Approximate values from a learned model for possibly hypothetical materials (not first-principles results):

When MnNi12Fe3 in P4/mmm is calculated with ML-DFT (r2SCAN), the plasma frequency ωp is 5.46 eV.
We ran ML-DFT (r2SCAN) on Ca2ZnSn in Fm-3m and found that its plasma frequency ωp is 1.99 eV.
We ran ML-DFT (r2SCAN) on Ni2RuAl3 in P4/mmm and found that its plasma frequency ωp is 4.98 eV.
When Sc2Ru in I4/mmm is calculated with ML-DFT (r2SCAN), the plasma frequency ωp is 2.64 eV.
We ran ML-DFT (r2SCAN) on La4AgZn3 in I4/mmm and found that its plasma frequency ωp is 3.47 eV.
We ran ML-DFT (r2SCAN) on Ca2Ga2Mg in C2/m and found that its plasma frequency ωp is 3.35 eV.
When Nd2Hf12B2Mo3C17 in P2/m is calculated with ML-DFT (r2SCAN), the plasma frequency ωp is 2.79 eV.
We ran ML-DFT (r2SCAN) on La2Sc4Si6Ni3 in P4/mbm and found that its plasma frequency ωp is 2.26 eV.
When CuGaGeP3 in P1 is calculated with ML-r²SCAN+rVV10, the plasma frequency ωp is 3.37 eV.
We ran ML-r²SCAN+rVV10 on LiPtPb in F-43m and found that its plasma frequency ωp is 6.79 eV.
When CaMg2Rh in Pnma is calculated with ML-DFT (r2SCAN), the plasma frequency ωp is 3.71 eV.
We ran ML-DFT (r2SCAN) on Hf6Al2ReIr7 in P4/mmm and found that its plasma frequency ωp is 4.13 eV.